Surrogate-model predictions

Compound  Method  Remark  Ideal work of separation (W_sep) [J m⁻²]
hexagonal TiB2(10-12) on top of orthorhombic YF3(010)  ML-predicted r2SCAN+rVV10  this method failed a lab check: work of separation  0.85
tetragonal NbP(101) on top of trigonal HfS2(0001)  ML-predicted r2SCAN+rVV10  this method failed a lab check: work of separation  0.54
fcc Pb(100) on top of orthorhombic HfSi2(001)  ML-predicted r2SCAN+rVV10  -  1.34
P-3m1 CaCd2Sb2(0001) on F-43m InSb(111)A  ML-predicted r2SCAN+rVV10  -  0.76